Estimates from a network trained on simulations for known or invented materials (not calculations).

We ran ML-r2SCAN on Ho2Rh3Ge5 (Ibam) and found that its rms Fermi velocity is 3.40 ×10⁵ m/s.

We ran ML-r²SCAN+rVV10 on La5As4Mn (I4/mmm) and found that its reflectance (450 nm) is 34.6 %.

When the LiGa(110) (Fd-3m)/TiO2(101) (I41/amd) contact is calculated with ML-r²SCAN+rVV10 with HSE06 band edges (remark: this method failed a lab check), the hole barrier is 3.44 eV.

When Ca2RuO5 (P4/mmm) is calculated with ML-r2SCAN (remark: probably metallic, and in good metals electrons carry most of the heat), the minimum lattice thermal conductivity is 1.23 W/(m K).

When Zr(OH)Cl (Amm2) is calculated with ML-r²SCAN+rVV10 and r²SCAN, the electron polaron binding is 176 meV.

When TaVSe4 (C2/m) is calculated with ML-r2SCAN, the reflectance (650 nm) is 38.7 %.

When BaCa4O5 (I4/m) (at 300 K) is calculated with ML-r2SCAN, the median free path (heat carriers) is 17.2 nm.

When Sr2GaZn3Sn4 (P-4m2) is calculated with ML-r2SCAN, the reflectance (650 nm) is 56.2 %.

We ran ML-r2SCAN on CaMg2TiH6 (Pm-3m) and found that its states at Fermi level is 0.104 per eV per atom.

We ran ML-r²SCAN+rVV10 on Sc4Te3Se3 (R3m) and found that its hole mass (in the ab plane) is 0.40 m_e.

We ran ML-r2SCAN on Ba8IrPd (P-31m) and found that its reflectance (550 nm) is 46.0 %.

When Sc4NiIr21Rh2 (Fm-3m) is calculated with ML-r2SCAN, the Young's modulus is 390 GPa.

When Sr3ZnO4 (Pm-3m) is calculated with ML-r2SCAN, the highest phonon frequency is 536 cm-1.

When CaMg2MoN4 (Pmn21) is calculated with ML-r2SCAN, the vibrational free energy (1000 K) is -181 meV/atom.

We ran ML-r²SCAN+rVV10 shifted to the HSE06 gap on Na2PaBr2Cl4 (I4/mmm) and found that its refractive index at 589 nm (across c) is 1.68.

When In(101) (I4/mmm)/Mo3Si(110) (Pm-3n) is calculated with ML-r²SCAN+rVV10, the shortest distance across is 2.80 Å.

When Rb2NbAs2 (Ibam) is calculated with ML-r²SCAN+rVV10, the cohesive energy is 3.50 eV/atom.

We ran ML-HSE06 on NH4K5Mg4Sn5S17 (I-4m2) and found that its estimated band gap with spin-orbit coupling is 2.85 eV.

We ran ML-r2SCAN on YSc3O6 (R-3) and found that its strongest infrared line is 370 cm-1.

When La3Cr4O16Cl (P-1) is calculated with ML-r²SCAN shifted to the HSE06 gap, the direct absorption at 589 nm is 0.0 per μm.

When GaAlSeO6 (P-31c) is calculated with ML-r2SCAN, the highest longitudinal phonon frequency at gamma is 819 cm-1.

We ran ML-r²SCAN with HSE06 band edges on H in an interstitial position in monoclinic zirconium(IV) molybdate (C2/c) (in the growth that favours it most) (remark: further charges may be stable) and found that its formation energy with Fermi level at valence band top (charge 0) is 0.98 eV.

When Si substituting for In in InGe8Te16OsAu (Cmc21) is calculated with ML-HSE06 (remark: further charges may be stable), the transition level below conduction band (0/-1) is 0.07 eV.

When NbS2Cl2 (C2/m) is calculated with ML-r2SCAN, the r2SCAN gap without the coupling is 1.65 eV.

We ran ML-r2SCAN on ThPtGa (P-62m) and found that its cohesive energy is 5.94 eV/atom.

When Tl2ZnGeTe4 (I-42m) is calculated with ML-r²SCAN shifted to the HSE06 gap + spin-orbit coupling, the refractive index at 589 nm is 3.93.

We ran ML-r²SCAN+rVV10 on BaU2S5 (I4/mcm) and found that its Young's modulus is 91 GPa.

We ran ML-r²SCAN+U on ZnFeO(AcO3) (Pmc21) and found that its estimated least direct gap slope with log volume is 1.91 eV.

We ran ML-r²SCAN with HSE06 band edges on Si substituting for B in Ba3(BO3)As (P63/mmc) (in the growth that favours it most) (remark: further charges may be stable) and found that its formation energy with Fermi level at valence band top (charge 0) is 1.65 eV.

When Bi3YO (Pm-3m) is calculated with ML-r²SCAN+rVV10, the interband ε2 (1.5 eV) is 20.0.

We ran ML-r²SCAN+rVV10 on NaNdSe2 (R-3m) and found that its vibrational free energy (50 K) is 22.6 meV/atom.

We ran ML-r²SCAN+rVV10 on HfTeS4 (P2/m) (at 300 K) and found that its median free path (heat carriers) is 50 nm.